Estimated by a model fitted to DFT

When Y on Ga's site next to interstitial Ga in zinc-blende GaAs (F-43m) is calculated with estimated HSE06 hybrid DFT, the binding energy of the complex for neutral pair from neutral constituents (isolated defects minus complex) is 0.27 eV. We ran estimated HSE06 hybrid DFT on the Na_{i}–In_{Al} center in θ-Al2O3 (C2/m, #12) and found that its binding energy of the complex for In_{Al}^{0} + Na_{i}^{-} -> (In_{Al}–Na_{i})^{-} (isolated defects minus complex) is 1.16 eV. We ran estimated HSE06 hybrid DFT on the Na_{i}–Be_{i} center in ferroelectric orthorhombic HfO2 and found that its binding energy of the complex for Be_{i}^{2-} + Na_{i}^{+} -> (Be_{i}–Na_{i})^{-} (isolated defects minus complex) is 0.83 eV. We ran surrogate HSE06 hybrid DFT on the Ti_{Ga}–Si_{Ga} center in wurtzite GaN (P63mc, #186) and found that its binding energy of the complex for Si_{Ga}^{+} + Ti_{Ga}^{+} -> (Si_{Ga}–Ti_{Ga})^{2+} (isolated defects minus complex) is -0.43 eV. We ran ML-estimated HSE06 hybrid DFT on the O_{i}–Sc_{La} center in A-La2O3 and found that its binding energy of the complex for Fermi energy at mid-gap (isolated defects minus complex) is 0.61 eV. We ran ML-HSE06 hybrid DFT on the V_{Si}–Sn_{Si} center in alpha-quartz SiO2 and found that its binding energy of the complex for Sn_{Si}^{0} + V_{Si}^{4-} -> (Sn_{Si}–V_{Si})^{4-} (isolated defects minus complex) is 1.31 eV. We ran ML-HSE06 hybrid DFT on the F_{i}–Cu_{i} center in diamond cubic Si (Fd-3m, #227) and found that its binding energy of the complex for Cu_{i}^{+} + F_{i}^{+} -> (Cu_{i}–F_{i})^{2+} (isolated defects minus complex) is -0.2 eV. When the Te_{O}–Te_{O} center in m-ZrO2 is calculated with ML-estimated HSE06 hybrid DFT, the binding energy of the complex for neutral pair from neutral constituents (isolated defects minus complex) is 0.77 eV. When the Se_{O}–Mg_{Zn} center in ZnGaInO4 (P2/m, #10) (an ordered alloy) is calculated with ML-predicted HSE06 hybrid DFT, the binding energy of the complex for Mg_{Zn}^{0} + Se_{O}^{0} -> (Mg_{Zn}–Se_{O})^{0} (isolated defects minus complex) is -0.15 eV. When Y on Cd's site next to a vacancy of Cd in zinc-blende CdTe (F-43m) is calculated with surrogate HSE06 hybrid DFT, the binding energy of the complex for Y_{Cd}^{+} + V_{Cd}^{0} -> (Y_{Cd}–V_{Cd})^{+} (isolated defects minus complex) is 0.28 eV. When B on In's site next to F on P's site in zinc-blende InP (F-43m) is calculated with ML-HSE06 hybrid DFT, the binding energy of the complex for Fermi energy at mid-gap (isolated defects minus complex) is 0.69 eV. When the Si_{i}–Sn_{C} center in 4H-SiC is calculated with ML-estimated HSE06 hybrid DFT, the binding energy of the complex for Sn_{C}^{0} + Si_{i}^{+} -> (Sn_{C}–Si_{i})^{+} (isolated defects minus complex) is 0.66 eV.